Approximate values from a learned model (not first-principles results).

crystal	space group	functional	average linear thermal expansion coefficient at room temperature [×10⁻⁶ K⁻¹]
Sc4Ni7Mn6	Im-3m	ML-r²SCAN	12.4